Approximate values from a learned model for known or invented materials.

* TcCa2O4 [I41/acd, No. 142], oxygen vacancy (Vac_O) diffusion, ion charge: -2, path: the easiest: ML-r²SCAN+U on a learned potential's paths Em 0.8 eV
* K5GaSn2 [P21/m], K migration by the vacancy mechanism, charge: 2, path: the easiest: ML-HSE06 on a learned potential's paths Em 0.2 eV
* K2Co3Se4 [Fmmm], Co migration by the vacancy mechanism, charge: 2, path: the easiest: ML-HSE06 on a learned potential's paths Em 1.0 eV
* Y2C3Sb [Pc, No. 7], yttrium vacancy (Vac_Y) diffusion, path: the easiest: ML-r²SCAN on a learned potential's paths Em 1.6 eV
* Nd2MoO6 [P21/c], Nd migration by the vacancy mechanism, charge: 3, path: the easiest: ML-HSE06 on a learned potential's paths Em 1.6 eV
* AgNa2AsS4 [I-4, No. 82], interstitial arsenic (As_i) diffusion, ion charge: 3, path: the easiest: ML-HSE06 on a learned potential's paths Em 0.5 eV
* BaMoV2O8 [P-1, No. 2], barium vacancy (Va_Ba) diffusion, ion charge: 2, path: the easiest: ML-r²SCAN+U on a learned potential's paths Em 1.8 eV
* BaVS3 (barium vanadium trisulfide) [Cmc21, No. 36], interstitial sulfur (S_i) diffusion, ion charge: 1, path: the easiest: ML-r²SCAN on a learned potential's paths Em 0.4 eV
* MoMg3N4 [Pmn21, No. 31], magnesium vacancy (Vac_Mg) diffusion, ion charge: 2, path: the easiest: ML-r²SCAN on a learned potential's paths Em 1.2 eV
* BaSO4 (barium sulphate) [F-43m, No. 216], oxygen vacancy (Vac_O) diffusion, ion charge: -2, path: the easiest: ML-r²SCAN on a learned potential's paths Em 0.3 eV
* MgCa5O6 [C2/m, No. 12], calcium vacancy (Vac_Ca) diffusion, ion charge: 2, path: the easiest: ML-r²SCAN on a learned potential's paths Em 1.5 eV
* Mo5B2P [I4/mcm, No. 140], interstitial boron (B_i) diffusion, path: the easiest: ML-r²SCAN on a learned potential's paths Em 1.3 eV
* C4H10Cl2NOP [P21/c, No. 14], carbon vacancy (Vac_C) diffusion, ion charge: 3, path: the easiest: ML-r²SCAN on a learned potential's paths Em 1.0 eV
* BiCa2O6P [Pnma, No. 62], interstitial calcium (Ca_i) diffusion, ion charge: 2, path: the easiest: ML-HSE06 on a learned potential's paths Em 0.4 eV
* BiAg2AlSe4 [Amm2, No. 38], interstitial silver (Ag_i) diffusion, path: the easiest: ML-r²SCAN on a learned potential's paths Em 0.1 eV
* MnBi2 [P21/c], Mn migration by the interstitial mechanism, path: the easiest: ML-HSE06 on a learned potential's paths Em 0.5 eV
* TiZr2N [Immm, No. 71], nitrogen vacancy (Vac_N) diffusion, path: the easiest: ML-r²SCAN on a learned potential's paths Em 2.5 eV
* Rh2BaC2 [I4/mmm, No. 139], carbon vacancy (Vac_C) diffusion, path: the easiest: ML-r²SCAN on a learned potential's paths Em 2.9 eV
* C10H12Cl2O4 [P21/c, No. 14], oxygen vacancy (Vac_O) diffusion, ion charge: 1, path: the easiest: ML-HSE06 on a learned potential's paths Em 1.0 eV
* triclinic CaSi2O5, calcium vacancy (Vac_Ca) diffusion, ion charge: 2, path: the easiest: ML-r²SCAN on a learned potential's paths Em 3.3 eV
* SnBeCu2Te4 [I-42m, No. 121], interstitial copper (Cu_i) diffusion, ion charge: 1, path: the easiest: ML-HSE06 on a learned potential's paths Em 0.2 eV
* TiCa2O4 [P-1, No. 2], interstitial oxygen (O_i) diffusion, path: the easiest: ML-HSE06 on a learned potential's paths Em 0.8 eV
* Zr4W2Al3C3 [C2/c], Al migration by the vacancy mechanism, path: the easiest: ML-r²SCAN on a learned potential's paths Em 1.0 eV
* Zn4TeSe3 [P-43m], Zn migration by the interstitial mechanism, charge: 2, path: the easiest: ML-HSE06 on a learned potential's paths Em 0.5 eV
* Pb4TlO(BO3)3 [Cm], Pb migration by the vacancy mechanism, charge: 2, path: the easiest: ML-r²SCAN on a learned potential's paths Em 1.3 eV
* InAlCs2N2O9 [Pnma, No. 62], indium vacancy (Vac_In) diffusion, ion charge: 3, path: the easiest: ML-HSE06 on a learned potential's paths Em 1.8 eV
* Cu3Co [Pm-3m, No. 221], interstitial copper (Cu_i) diffusion, path: the easiest: ML-r²SCAN on a learned potential's paths Em 0.2 eV
* Bi2Ca3O [Cmcm, No. 63], oxygen vacancy (Vac_O) diffusion, path: the easiest: ML-r²SCAN on a learned potential's paths Em 1.5 eV
* MnCa2SbO6 [P21/m, No. 11], calcium vacancy (Vac_Ca) diffusion, ion charge: 2, path: the easiest: ML-HSE06 on a learned potential's paths Em 2.4 eV
* C18H12Dy2O14 [Pm, No. 6], interstitial hydrogen (H_i) diffusion, ion charge: 2, path: the easiest: ML-HSE06 on a learned potential's paths Em 0.5 eV
* WMg2BaN4 [P3121, No. 152], magnesium vacancy (Vac_Mg) diffusion, ion charge: 2, path: the easiest: ML-r²SCAN on a learned potential's paths Em 1.8 eV
* SrCdC2O6 [R-3, No. 148], carbon vacancy (Vac_C) diffusion, ion charge: 2, path: the easiest: ML-HSE06 on a learned potential's paths Em 1.3 eV